Crystal & Symmetry & Method & Remark & Highest phonon wavenumber at q = 0 (without LO–TO splitting) [1/cm] \\
\hline
ordered Mg0.25Hg0.75Te & #121 & ML-r2SCAN+rVV10 & without LO-TO splitting & 250 \\
Sr6Y4Ga2Bi2O17 & #14 & ML-HSEsol & without LO-TO splitting & 745 \\
yttrium trialuminide & #229 & ML-DFT-r2SCAN & without LO-TO splitting & 302 \\
Y3SmCr4O12 & #5 & ML-r2SCAN+U & without LO-TO splitting & 711 \\
antimony(III) telluride & #165 & ML-r2SCAN+rVV10 & without LO-TO splitting & 171 \\
distrontium germanide & #225 & ML-HSEsol & without LO-TO splitting & 129 \\
CsZn2BO4 & #121 & ML-DFT-r2SCAN & without LO-TO splitting & 938 \\
Hf4TiSnC4 & P63mc & ML-DFT-r2SCAN & without LO-TO splitting & 680 \\
Al2TiTe5 & #156 & ML-r2SCAN+rVV10 & without LO-TO splitting & 386 \\
CsGaSb2 & #4 & ML-r2SCAN+rVV10 & without LO-TO splitting & 215 \\
AlFeO4 & P21/c & ML-PBEsol+U & without LO-TO splitting & 777 \\
CdHfP2 & #122 & ML-DFT-r2SCAN & without LO-TO splitting & 378 \\
Ba3Ca14Sc4B12Pd2O45 & #4 & ML-DFT-r2SCAN & without LO-TO splitting & 1425 \\
ordered SrSe0.25S0.75 & #31 & ML-HSEsol & without LO-TO splitting & 238 \\
Mn9Zn4Co2O24 & #148 & ML-r2SCAN+U & without LO-TO splitting & 705 \\
NaGaC2O4F2·2H2O & #14 & ML-r2SCAN+rVV10 & without LO-TO splitting & 3634 \\
CaTiSeO6 & #4 & ML-DFT-r2SCAN & without LO-TO splitting & 805 \\
TiGe & #198 & ML-DFT-r2SCAN & without LO-TO splitting & 297 \\
rock-salt cesium iodide & - & ML-r2SCAN+rVV10 & without LO-TO splitting & 105 \\
Gd2O2ICl & #99 & ML-DFT-HSE06 & without LO-TO splitting & 504 \\
Ba3ZnGe2 & #62 & ML-DFT-r2SCAN & without LO-TO splitting & 194 \\
Y3B5O12 & #217 & ML-DFT-r2SCAN & without LO-TO splitting & 1169 \\
Ba3SrCa2Mo2O12 & #1 & ML-DFT-r2SCAN & without LO-TO splitting & 812 \\
LiBaAs & #187 & ML-r2SCAN+rVV10 & without LO-TO splitting & 377 \\
KRbSm2Te2Se2 & #9 & ML-r2SCAN+rVV10 & without LO-TO splitting & 173 \\
Mn3Fe2CuO9 & #166 & ML-r2SCAN+U & without LO-TO splitting & 651 \\
KNaFeSi4O10 & P-1 & ML-r2SCAN+U & without LO-TO splitting & 1139 \\
Sr6P3N & #148 & ML-r2SCAN+rVV10 & without LO-TO splitting & 347 \\
Ta8Nb10Sn4Pt3Rh2 & #123 & ML-DFT-r2SCAN & without LO-TO splitting & 252 \\
Al2V2S5 & #143 & ML-r2SCAN+rVV10 & without LO-TO splitting & 502 \\
K3BiAs6S12 & #147 & ML-r2SCAN+rVV10 & without LO-TO splitting & 416 \\